Machine-learning estimates for real and hypothetical materials (not first-principles results):

Calculations on glassy Fe65Zr12B23 (at.%) with ML-r²SCAN (remark: a learned potential made the glass) yield a mass per unit volume of 7.13 g/cm^3.

With ML-r²SCAN+rVV10, we obtain for Al2O3–La2O3–SiO2–ZrO2 glass (34.6 mol% Al2O3, 19.2 mol% La2O3, 29.2 mol% SiO2, 16.9 mol% ZrO2) (remark: a learned potential made the glass) a mass per unit volume of 4.23 g/cm^3.

With ML-r²SCAN+rVV10, we obtain for Nb2O5–SnO2–In2O3 glass (38.3 mol% Nb2O5, 43.8 mol% SnO2, 18 mol% In2O3) (remark: a learned potential made the glass) a mass per unit volume of 5.56 g/cm^3.

Calculations on Al2O3–ZrO2 glass (57.5 mol% Al2O3, 42.5 mol% ZrO2) with ML-r²SCAN+rVV10 (remark: a learned potential made the glass) yield a mass per unit volume of 3.93 g/cm^3.

With ML-r²SCAN+rVV10, we obtain for amorphous Zn59Mg29Zr12 oxide (remark: a learned potential made the glass) a mass per unit volume of 4.82 g/cm^3.

Calculations on HfO2–B2O3 glass (83.7 mol% HfO2, 16.3 mol% B2O3) with ML-r²SCAN+rVV10 (remark: a learned potential made the glass) yield a mass per unit volume of 7.85 g/cm^3.

Calculations on Si0.74Ca0.26O0.75N0.66 glass with ML-r²SCAN+rVV10 (remark: a learned potential made the glass) yield a mass per unit volume of 2.83 g/cm^3.

With ML-r²SCAN+rVV10, we obtain for In2O3–Ta2O5–WO3 glass (45.9 mol% In2O3, 37.6 mol% Ta2O5, 16.5 mol% WO3) (remark: a learned potential made the glass) a mass per unit volume of 7.38 g/cm^3.

With ML-r²SCAN, we obtain for glassy W54Co33P13 (at.%) (remark: a learned potential made the glass) a mass per unit volume of 15.04 g/cm^3.

With ML-r²SCAN+rVV10, we obtain for In13Ag8As18Se61 glass (at.%) (remark: a learned potential made the glass) a mass per unit volume of 5.18 g/cm^3.

Calculations on amorphous Hf43N42La15 oxide with ML-r²SCAN+rVV10 (remark: a learned potential made the glass) yield a mass per unit volume of 6.57 g/cm^3.

With ML-r²SCAN, we obtain for glassy Al40Zr32Ta22Zn6 (at.%) (remark: a learned potential made the glass) a mass per unit volume of 7.43 g/cm^3.